ML-r2SCAN gives MgHgS2 (Pna21, #33) an electronic permittivity of 5.39.
ML-r²SCAN+rVV10 gives amorphous Al86Fe14 oxide (remark: a learned potential made the glass) a formation energy of -3.08 eV/atom.